a-Co₇₈Ta₆P₁₆ by ML-DFT-r2SCAN (remark: a learned potential made the glass; the modulus is about 15% above a fully relaxed glass's) → Young's modulus 168 GPa
C₄H₁₂Sb₂O₁₀P₂V₂ (P2₁/c) by ML-DFT-HSE06 → estimated band gap 4.1 eV
Y12Mn3Bi3B3CSe2 (Cm), (010) surface by ML-DFT-r2SCAN → work function 3.4 eV
SbP₃S₆ (P2₁3) by ML-r2SCAN+rVV10 → shear modulus 7 GPa
Sr₇CaCu₄I₈O₈ (P1̄) by ML-DFT-r2SCAN (remark: without LO-TO splitting) → highest zone-center phonon 599 cm-1
Co2TaGe (Fm-3m), Ge and Ta on each other's sites, charge: 0 by ML-DFT-r2SCAN → energy to exchange two nearby atoms 1.5 eV
non-crystalline 72.5SiO₂-17Al₂O₃-10.5CaO (mol%) by ML-r2SCAN+rVV10 (remark: a learned potential made the glass) → formation energy -3.1 eV/atom
CdS0.8125Se0.1875/In0.625Al0.25Ga0.125As0.6875Sb0.3125 on In0.625Al0.375As(001) by ML-HSE06 + spin-orbit coupling (remark: this method failed a lab check) → electron barrier from the first layer into the second 0.3 eV